Estimates from a network trained on simulations for real and hypothetical materials (not first-principles results):

Ti2N2Se in P-1, no. 2 / ML-r2SCAN / electron band mass 0.77 mₑ
Na2B4N5H in Pnma, no. 62 / ML-r2SCAN / electron band mass 0.65 mₑ
Mg7Mn3V3O13 in R3 / ML-r2SCAN / electron band mass 0.48 mₑ
BiRuS in P21/c, no. 14 / ML-r2SCAN / electron band mass 0.74 mₑ
Nd2Tb4O9 in P2/m, no. 10 / ML-r2SCAN / electron band mass 0.88 mₑ
C10H8I2S4 in P21 / ML-r2SCAN+rVV10 / electron band mass 4.4 mₑ
CsTl2CaCl5 in Immm / ML-r2SCAN+rVV10 / electron band mass 0.73 mₑ
Ba2MnSb6O12 in R-3, no. 148 / ML-r2SCAN+U / electron band mass 1.22 mₑ
MgNiV2O7 in C2 / ML-r2SCAN+U / electron band mass 5.4 mₑ
(NH4)2U3O8 in P4bm, no. 100 / ML-r2SCAN+U+rVV10 / electron band mass 18.7 mₑ
AgReF6 in R-3m, no. 166 / ML-r2SCAN / electron band mass 8.1 mₑ
Cs3Ga2Bi5Sb2O17 in Cm, no. 8 / ML-HSE06 with spin-orbit coupling where it matters, over all directions / electron band mass 0.61 mₑ